## RhGa on top of Si(110), with Zr segregated at the interface
ML-r2SCAN with HSE06 band edges results
remark: this method failed a lab check
electron barrier: 0.54 eV

## Sc3CoC4 on GaSb(110)
ML-r2SCAN with HSE06 band edges results
remark: this method failed a lab check
electron barrier: 0.28 eV

## BaGe6 on top of Ga2AsP(110)
ML-r2SCAN with HSE06 band edges results
remark: this method failed a lab check
electron barrier: 1.21 eV

## Pt3Te4 on top of CdSe(0001)
ML-r2SCAN with HSE06 band edges results
remark: this method failed a lab check
electron barrier: 0.17 eV

## FeB4 on top of 4H-SiC(0001)
ML-r2SCAN with HSE06 band edges results
remark: this method failed a lab check
electron barrier: 0.71 eV

## MgIn on top of GaAs(001)
ML-r2SCAN with HSE06 band edges results
remark: this method failed a lab check
electron barrier: 0.49 eV

## V3Rh on top of Si(111)
ML-r2SCAN with HSE06 band edges results
remark: this method failed a lab check
electron barrier: 0.52 eV

## MgCu2 on top of c-BN(001)
ML-r2SCAN with HSE06 band edges results
remark: this method failed a lab check
electron barrier: 3.38 eV